At the ML-r2SCAN and r2SCAN+rVV10 level, K4BiPu3S8 [R-3m] shows a high-frequency dielectric constant of 5.39. At the ML model of the study of a defect (r2SCAN, against HSE06's band edges) level, substitutional manganese on the beryllium site in ordered BeTe0.75Se0.25 [P-4m2, No. 115] (remark: further charges may be stable) shows a defect formation energy at mid-gap under the most favorable growth conditions of 0.16 eV. According to ML-DFT-r2SCAN, the (101) surface of MnCo4Sb5 [P4/mmm] has a work function Φ of 4.53 eV. According to ML-DFT-r2SCAN, Y2Ge3As4 [I-4m2] has a predicted band gap of 0.00 eV. According to ML-r2SCAN+rVV10, KBi2PaS6 [R3, No. 146] has an effective mass (holes) of 1.66 m_e. At the ML-r2SCAN+D3 level, non-crystalline As–Sb–Te (14 at.% As, 28 at.% Sb and 58 at.% Te) (remark: a learned potential made the glass) shows a predicted electronic gap not counting tail states of 0.95 eV. According to ML-r2SCAN+rVV10, Cs2NdScS4 [P2/c, No. 13] has an effective mass (holes) of 1.00 m_e. At the ML-RPBE level, the (001) surface of TaNb3Se2 [C2/m] shows an oxygen adsorption energy calculated with the RPBE functional of -0.75 eV.